Machine-learning estimates, not calculations

ZnTe, Mg_int in the +2 charge state, zinc-blende / estimated r2SCAN / kinetic barrier to long-range diffusion: 0.72 eV
zinc-blende GaP, interstitially diffusing Mn carrying total charge +1 / surrogate HSE06 / energy barrier for diffusion (excluding formation): 0.59 eV
YOF (R-3m), interstitially diffusing Cr in charge state +2, rhombohedral / surrogate r2SCAN / migration barrier: 1.73 eV
wurtzite AlN, P atom at an interstitial site with charge +1 / ML-predicted r2SCAN / migration barrier: 1.25 eV